Surrogate-model predictions

| Compound | Method | Remark | Result |
|---|---|---|---|
| Fm-3m Cu(110) on Pnma Ca2Si(001) | ML-r2SCAN+rVV10 | this method failed a lab check: work of separation | separation work 1.94 J/m2 |
| P63/mmc Ti2AlC(0001) on P63/mmc Os(10-10) | ML-r2SCAN+rVV10 | - | separation work 5.88 J/m2 |
| Mo(110) on top of RuO2(100) | ML-r2SCAN+rVV10 | this method has passed no lab check, and failed one on pairs that react | ideal work of separation (W_sep) 4.25 J/m2 |
| Fm-3m Au(110) on Fm-3m Pd(110) | ML-r2SCAN+rVV10 | - | separation work 3.07 J/m2 |
| Ag(110) with a Cu3Ge(100) overlayer | ML-r2SCAN+rVV10 | - | separation work 2 J/m2 |
| triclinic HfZrO4(001) [baddeleyite (001)] with a TiSi(110) overlayer | ML-r2SCAN+rVV10 | this method failed a lab check: work of separation | separation work 1.67 J/m2 |
| Tm2O3(110) with a Dy2O3(110) overlayer | ML-r2SCAN+rVV10 | - | separation work 2.94 J/m2 |
| LiCl(100) with a CaO2H2(0001) overlayer | ML-r2SCAN+rVV10 | - | separation work 0.29 J/m2 |
| P63/mmc MoS2(0001) on R-3 ZnPtF6(01-12) | ML-r2SCAN+rVV10 | - | separation work 0.22 J/m2 |
| Fm-3m HfN(100) on P21/c ZrO2(111) | ML-r2SCAN+rVV10 | this method failed a lab check: work of separation | separation work 1.88 J/m2 |
| Fm-3m Pt(110) on Fm-3m CaSe(100) | ML-r2SCAN+rVV10 | this method failed a lab check: work of separation | separation work 1.64 J/m2 |
| LiRhO2(0001) with a Cs2S3(110) overlayer | ML-r2SCAN+rVV10 | - | separation work 0.57 J/m2 |
| Be(0001) with a TbTe(100) overlayer | ML-r2SCAN+rVV10 | - | separation work 1.3 J/m2 |
| ZrC(100) with an Ir3Si(001) overlayer | ML-r2SCAN+rVV10 | - | separation work 3.69 J/m2 |
| Pt2Te3(0001) with an YZn(100) overlayer | ML-r2SCAN+rVV10 | - | separation work 2.1 J/m2 |
| CsAu(110) with a Mo5Si3(110) overlayer | ML-r2SCAN+rVV10 | this method failed a lab check: work of separation | separation work 1.35 J/m2 |
| c-BN(110) with a Zn2PN3(100) overlayer | ML-r2SCAN+rVV10 | - | separation work 0.7 J/m2 |
| Fe4N(100) with a Mo2N(001) overlayer | ML-r2SCAN+rVV10 | - | separation work 4.2 J/m2 |
| GdNbO4(110) with a cubic CdSe(100) overlayer | ML-r2SCAN+rVV10 | - | separation work 0.74 J/m2 |
| Fm-3m HoN(100) on C2/c Y2SiO5(20-1) | ML-r2SCAN+rVV10 | - | separation work 1.02 J/m2 |
| Ag2ZnSnS4(001) with a Mo2B(001) overlayer | ML-r2SCAN+rVV10 | this method failed a lab check: work of separation | separation work 2.75 J/m2 |
| FeB(001) with a TiB2(0001) overlayer | ML-r2SCAN+rVV10 | - | separation work 5.64 J/m2 |
| CaCN2(11-20) with a RuAl(100) overlayer | ML-r2SCAN+rVV10 | this method failed a lab check: work of separation | separation work 1.55 J/m2 |
| La4Ti3O12(0001) with a Co2FeAl(100) overlayer | ML-r2SCAN+rVV10 | this method failed a lab check: work of separation | separation work 1.41 J/m2 |
| Fe(110) on ZrSi2(001) (C49 structure) | ML-r2SCAN+rVV10 | this method has passed no lab check, and failed one on pairs that react | ideal work of separation (W_sep) 3.66 J/m2 |
| AgAuF4(100) with an Y3Ge5(011) overlayer | ML-r2SCAN+rVV10 | this method failed a lab check: work of separation | separation work 4.17 J/m2 |
| La(001) on top of Sr-terminated SrZrO3(010) | ML-r2SCAN+rVV10 | this method failed a lab check: a work of adhesion's change between two substrates | ideal work of separation (W_sep) 1.18 J/m2 |
| I-42m Cu2CdSiTe4(103) on R-3m NaScO2(10-11) | ML-r2SCAN+rVV10 | - | separation work 1.07 J/m2 |
| BP(100) with a TiB(210) overlayer | ML-r2SCAN+rVV10 | this method failed a lab check: work of separation | separation work 4.14 J/m2 |
| Na(110) with a Dy(10-11) overlayer | ML-r2SCAN+rVV10 | - | separation work 0.95 J/m2 |
| Ag(100) with an YB6(110) overlayer | ML-r2SCAN+rVV10 | - | separation work 1.96 J/m2 |
| Cmmm Ta5B6(111) on F-43m TbNiSb(100) | ML-r2SCAN+rVV10 | this method failed a lab check: work of separation | separation work 2.95 J/m2 |